Rough figures, taken from calculations and perturbed at random.

Result for Ta hopping between interstitial positions in α-quartz germanium(IV) oxide (2+ charge state, unpaired electrons: 1) (remark: In r2SCAN a form with the displaced host atom further from the guest, or the host further rearranged, lies up to 0.3 eV below the lowest compact form), approximate r2SCAN level, E$_{mig}$ along [0 0 1]: 1.07 eV.
For Au(111) bonded to LaAlO$_3$(11$\bar{2}$0), the Schottky barrier height for electrons expected from approximate r2SCAN+rVV10 with HSE06 band edges is 2.19 eV.
In the approximate dielectric-dependent hybrid + SOC description of the β-(Al$_{0.75}$Ga$_{0.25}$)$_2$O$_3$/β-(Al$_{0.25}$Ga$_{0.75}$)$_2$O$_3$ heterojunction on a (010) β-Al$_{1.5}$Ga$_{0.5}$O$_3$ substrate (remark: this method failed a lab check: barrier for holes), the hole barrier from the first layer into the second layer is about -0.22 eV.
Modelling Fd-3m PrPt2(100) on P4/nmm WO3(001) (remark: this method failed a lab check: a barrier's change between two metals on one substrate; 4f levels left out) with approximate r2SCAN+rVV10 with HSE06 band edges, one finds that the Schottky barrier height for holes is about 2.30 eV.
